Estimates, from a fitted model

For each compound: ML-estimated band gap energy [eV]; ML-estimated thermal conductivity [W/(m K)]; ML-estimated Debye temperature [K]
CuInSiS₄: 2.57, 1.70, 280
Li₂As₁₅O₃₂: 4.43, 2.41, 310
DyZnO3: 3.98, 4.18, 410
Mo₂K₂Te₂O₁₁: 3.50, 1.30, 270
Zn₀.₉Cd₀.₁S: 3.39, 6.6, 330
RuCrZnO₆: 0.77, 3.52, 410
Ba₀.₆Sr₂.₄Te₂O₉: 3.76, 1.52, 370
Bi₂Sb₂PbO₉: 2.84, 1.75, 330